Estimates, from a fitted model

# ML-estimated shear wave velocity [km/sec]; ML-estimated melting point T_m [K]
Zr5Si4 = 4.0 2462
CeTmP2 = 2.8 2310
Eu₁.₉₆Ca₀.₀₄Si₀.₄₄Ge₀.₅₅Bi₀.₀₁ = 1.9 1335
Sc₅Fe₀.₂Co₁.₈Yb₄ = 1.9 994
Mn3Fe = 3.1 1432
KFe₁.₇Co₀.₃As₂ = 2.2 1261
C₀.₈₇₃Ge₀.₀₉₇Ti = 5.8 2793
Dy₀.₁Tb₀.₉ = 1.7 1502
KRuBr4 = 1.2 623
Pr₂GeO₅ = 2.8 2065
Ce0.1Ti1.9P = 4.0 2145
Si₆B₃Sb₈Te₆S₃ = 1.8 857
EuAgGe (P6̄2m, no. 189) = 2.0 1323
RbPd₂Se₂ = 1.4 1065
BaNiP = 2.4 1448
C₂H₆Ni (P2₁/c, no. 14) = 2.7 409